Machine-learning estimates, not calculations

We ran surrogate r2SCAN+rVV10 on hexagonal MoP (10-10) on a rhombohedral Bi₃Se₄ (0001) substrate and found that its ideal work of separation is 0.69 J/m².

When cubic NaF (100) on a chalcopyrite MgGeAs₂ (110) substrate is calculated with surrogate r2SCAN+rVV10, the ideal work of separation is 0.29 J/m².

When fcc Cu (111) on a rhombohedral CuInO₂ (01-12) substrate is calculated with surrogate r2SCAN+rVV10 (remark: this method failed a lab check: work of separation), the ideal work of separation is 1.46 J/m².

We ran surrogate r2SCAN+rVV10 on cubic CoSi (100) on a tetragonal TiAl (110) substrate and found that its ideal work of separation is 3.47 J/m².